Estimates, from a fitted model

For each compound: ML-estimated characteristic Debye temperature [K]; ML-estimated bulk modulus K [GPa]
Al3NbO7 | 690, 167
ZrTi2Ni4Si4 | 530, 180
PdP5 | 400, 82
CoSb$_{1.9}$Pb$_{0.1}$ (P2$_1$/c, no. 14) | 330, 108
YbMgAu4 | 180, 109
Pr-Al-Co-Ir compound Pr$_2$AlCo$_2$Ir | 210, 101
La-Ni-Mg compound LaNi$_2$Mg$_2$ | 240, 59
SrBGe | 340, 71
Rb$_{0.75}$Cs$_{0.25}$Br (rubidium cesium bromide) (I4/mmm, no. 139) | 140, 14.2
Rb3La2Sb2Br15 | 130, 13.5
LuMn$_6$Ga$_{0.43}$Ge$_{5.57}$ (lutetium manganese gallium germanide) (P6/mmm, no. 191) | 450, 129
V-Ta compound V$_{0.07}$Ta$_{0.93}$ | 250, 198
Rh$_5$Sn$_2$Sb (rhodium tin antimonide) | 270, 173